Estimates for ideal, clean interfaces

We ran ML-r2SCAN+rVV10 on orthorhombic CsPbBr₃(010) covered by orthorhombic Y₃Ge₄(001) (remark: this method failed a lab check: work of separation) and found that its work of separation is 1.1 J/m².